None of the values below was calculated or measured; each is a machine-learned estimate of what the named method would yield. Some random noise has been added.

Applied to Ru substituting for Si in the first coordination shell of Re substituting for Si in SiGe, ordered as zinc blende (the real alloy is random) (remark: all defects neutral), ML-predicted HSE06 gives the defect-defect binding energy as 0.37 eV.
In the case of Ge (Fd-3m) containing the Zr interstitial attached to a cluster of two Ga substituted next to a vacancy (remark: all defects neutral), the incremental interstitial binding energy from ML-predicted HSE06 is 2.7 eV.
ML-predicted HSE06 | one Sr atom in place of a host Ge atom in the first coordination shell of a single As atom replacing Ge in Ge | neutral complex binding energy | 1.9 eV
Note that the ML-predicted HSE06 pairing energy (isolated neutral defects minus neutral pair, positive if bound) for Au on the Ge sublattice as a nearest neighbour of one Sc atom in place of a host Si atom in SiGe, ordered as zinc blende (the real alloy is random) is about 1.5 eV.
We report the ML-predicted HSE06 vacancy-dopant cluster binding energy (amount by which the neutral cluster lies below all its isolated neutral parts) for a complex of one vacancy and one Te and one Mg on adjoining lattice sites in Ge as 4.51 eV.
The ML-predicted HSE06 data give the defect-defect binding energy for the first-neighbour pair formed by substitutional P on the Si site and one Li atom in place of a host Si atom in SiGe, ordered as zinc blende (the real alloy is random) (remark: all defects neutral) as about 1.6 eV.
For reference, the ML-predicted HSE06 binding energy (neutral pair relative to its separate neutral parts, positive if bound) for an interstitial Co atom immediately neighbouring the In-on-Si substitution in SiGe, ordered as zinc blende (the real alloy is random) is about 1.62 eV.
The interstitial trapping energy that ML-predicted HSE06 assigns to one Li atom in an interstitial position bound to a vacancy with two C on neighbouring lattice sites in silicon (remark: all defects neutral) is about 2.61 eV.
For the complex formed when the O_i defect joins the B3V cluster in silicon, we find the ML-predicted HSE06 trap binding energy (last interstitial only, all species neutral, positive if trapped) to be about 2.2 eV.
For reference, the ML-predicted HSE06 binding energy (energy released when two neutral defects form a neutral pair) for a single N interstitial adjacent to Pt on a host lattice site in Ge (Fd-3m) is 0.81 eV.
